Estimates from a network trained on simulations for real and hypothetical materials (not first-principles results):

zinc-blende BN (100) covered by Ca<sub>3</sub>WO<sub>6</sub> (010)
functional: ML-r²SCAN+rVV10
remark: this method failed a lab check
W<sub>sep</sub>: 3.01 J/m2

Sr<sub>2</sub>Hf<sub>2</sub>V<sub>2</sub>Zn<sub>2</sub>O<sub>13</sub> in P-1
functional: ML-r²SCAN
average electron effective mass: 9.9 m0

TiIr on AlN(0001)
functional: ML-r²SCAN with HSE06 band edges
remark: this method failed a lab check
Schottky barrier height for electrons: 2.88 eV

intermetallic CaLa<sub>4</sub>Ag<sub>5</sub> in P4/mmm
functional: ML-r²SCAN
plasma frequency: 4.18 eV